Within ML-r2SCAN+rVV10, Sb2O3F4 (102) (Cmcm, no. 63) is found to have a surface energy of 0.63 J/m2.
Within ML-r2SCAN+rVV10, magnesium indium sulfide (102) (I-4, no. 82) is found to have a surface energy of 0.72 J/m2.
Ca8Nb7SbO32 (-121) (P1, no. 1) was studied in ML-r²SCAN, where its surface energy equals 0.76 J/m2.
Within ML-GGA-PBEsol, IrHf2N2 (112) (I4/mmm, no. 139) is found to have a surface energy of 2.16 J/m2.
arsenic trioxide (11-20) (P6_3cm, no. 185) was studied in ML-r2SCAN+rVV10, where its surface energy equals 0.17 J/m2.
Within ML-r²SCAN, Ga2Ta3Li4Te9 (10-1) (Pm, no. 6) is found to have a surface energy of 0.20 J/m2.
Within ML-r²SCAN, CuAg (210) (Pm-3m, no. 221) is found to have a surface energy of 1.31 J/m2.
Within ML-r²SCAN, Cu3PbTeO7 (101) (Pnma, no. 62) is found to have a surface energy of 0.72 J/m2.
Within ML-r2SCAN+rVV10, Bi3In3Ac2 (110) (Pmmm, no. 47) is found to have a surface energy of 0.70 J/m2.
Co2MgO3 (310) (Cmc2_1, no. 36) was studied in ML-r2SCAN+rVV10, where its surface energy equals 1.38 J/m2.
Within ML-r²SCAN, ordered Ba0.5Sr0.5O (001) (C2/c, no. 15) is found to have a surface energy of 0.55 J/m2.
MnPtSr2 (10-11) (R3m, no. 160) was studied in ML-r2SCAN+rVV10, where its surface energy equals 0.58 J/m2.
Within ML-r²SCAN, the (100) surface of La3Mg7Pt4 (C2/m) is found to have a surface energy of 0.96 J/m2.
The (131) surface of La2AgGa2 (C2/m) was studied in ML-r²SCAN, where its surface energy equals 0.91 J/m2.
Within ML-r²SCAN, SnCu2Mo (100) (P2_13, no. 198) is found to have a surface energy of 1.36 J/m2.
Within ML-r²SCAN, lithium aluminate (001) (P-4m2, no. 115) is found to have a surface energy of 1.27 J/m2.